Approximate values from a learned model for real and hypothetical materials

Task: estimate the ML-r²SCAN + spin-orbit coupling result for BaCaH₁₄Na₂Rb₂ (space group C2/c, #15).
Answer: spin splitting of the valence band 0.00 meV

Q: What does ML-r²SCAN + spin-orbit coupling give for RbS₄SnV (space group P2₁/c, #14)?
A: The spin splitting of the valence band is 0.00 meV.

Q: What does ML-r²SCAN + spin-orbit coupling give for GdHCl2 (space group R3m)?
A: The spin splitting of the valence band is 16.95 meV.

Q: What does ML-r²SCAN + spin-orbit coupling give for BiCs₃Se₃ (space group P2₁/c, #14)?
A: The spin splitting of the valence band is 0.00 meV.